Estimates, from a fitted model

Columns: ML-estimated rigidity [GPa]; ML-estimated melting point [kelvin]; ML-estimated Debye temperature [kelvins]; ML-estimated incompressibility [GPa]; ML-estimated thermal conductivity [W/(m K)]
Dy2Sr0.99Ba0.01Al2O7 | 111 2077 583 180 3.50
CaSi7P10 | 35.5 1368 439 61 4.22
Co2AlSn2 intermetallic | 73 1306 381 130 39.6
Ga0.12Al0.68Co6.32W0.88 intermetallic | 98 1522 449 210 18.6
NbMn intermetallic | 90 2085 433 160 42.5
Sr2TiHg2PbO7 | 34.7 1311 259 80 0.78
strontium lanthanum silver sulfide SrLaAgS3 | 28.8 1553 260 55 1.14
Fe3TeN6 | 50.1 1089 386 90 10.5